Surrogate-model predictions

Within estimated r2SCAN+rVV10, face-centered cubic Au (100) on top of orthorhombic PdSi (101) is found to have a work of separation of 2.49 J/m². body-centered cubic W (111) on top of tetragonal GeO2 (101) was studied in estimated r2SCAN+rVV10 (remark: this method failed a lab check: work of separation), where its work of separation equals 3.34 J/m². α-NdB3O6 (10-1) on top of tetragonal SmSF (001) was studied in estimated r2SCAN+rVV10, where its work of separation equals 0.55 J/m². trigonal CaO2H2 (0001) on top of orthorhombic Zn2SnO4 (101) [spinel (111)] was studied in estimated r2SCAN+rVV10, where its work of separation equals 1.01 J/m².